Estimates for ideal, clean interfaces

- La3TaO7(001) covered by KF(100): ML-predicted r2SCAN+rVV10 work of separation W_sep 0.8 J m⁻²
- Fm-3m VN(100) on C2 Ni5Ge3(100): ML-predicted r2SCAN+rVV10 work of separation W_sep 2.5 J m⁻²